Task: estimate the ML-r2SCAN result for Ag3(VO4)2 (P-1).
Answer: highest spin moment in any atom-centred sphere 0.38 Bohr magnetons

Task: estimate the ML-r2SCAN result for Fr2IrF6 (P-3m1).
Answer: highest spin moment in any atom-centred sphere 0.52 Bohr magnetons